Rough figures, taken from calculations and perturbed at random

Compound, Symmetry, Case, Functional, Remark, Result
alpha-Al₂O₃, R3̄c, pair made of a C-for-O substitution and a Ge-for-Al substitution, approximate HSE06, C_O–Ge_Al(+5) may not be converged; C_O(+4) may not be converged, Eb (> 0 is attractive) for (C_O–Ge_Al)⁺⁵ formed from C_O⁺⁴ + Ge_Al⁺¹ -1.1 eV
zinc-blende GaAs, F4̄3m, pair made of a Cu-for-Ga substitution and an interstitial Li atom, approximate HSE06, -, Eb (> 0 is attractive) for (Cu_Ga–Liᵢ)⁰ formed from Cu_Ga⁻¹ + Liᵢ⁺¹ 0.44 eV
alpha-quartz SiO2, P3221, Al on Si's site next to N on O's site, approximate HSE06, -, ε(+1/0) − Ev 1.47 eV
2H-MoS₂, -, pair made of a Cl-for-S substitution and a Ti-for-Mo substitution, approximate HSE06, -, Eb (> 0 is attractive) for (Cl_S–Ti_Mo)⁰ formed from Cl_S⁺¹ + Ti_Mo⁻¹ 0.97 eV
wurtzite AlN, P6₃mc, pair made of a Be-for-Al substitution and a Hf-for-Al substitution, approximate HSE06, -, Eb (> 0 is attractive) for (Be_Al–Hf_Al)⁰ formed from Be_Al⁻¹ + Hf_Al⁺¹ 0.92 eV
4H-SiC, P63mc, Mg on Si's site next to O on C's site, approximate HSE06, -, ε(0/-1) − Ev 2.88 eV
cubic AlAs, F4̄3m, "B interstitial migration, zinc-blende, q = +1", approximate r2SCAN, -, ΔEm for 3D migration 0.21 eV
beta-Ga₂O₃, -, pair made of a N-for-O substitution and a S-for-O substitution, approximate HSE06, -, Ec − ε(+1/-1) 0.88 eV